Learned estimates of DFT results for possibly hypothetical materials (not first-principles results)

| compound | symmetry | functional | vibrational Helmholtz free energy at 1000 K [meV per atom] |
|---|---|---|---|
| K$_2$Po(NO$_3$)$_6$ | #14 | ML-r²SCAN | -204 |
| Zn20W6ON24Te | P3 | ML-r²SCAN | -241 |